Estimated by a model fitted to DFT

With estimated r2SCAN+rVV10, we obtain for Fm-3m HfN(100) on R-3c CaCO3(21-34) (remark: this method failed a lab check: work of separation) a W_sep of 1.3 J m⁻².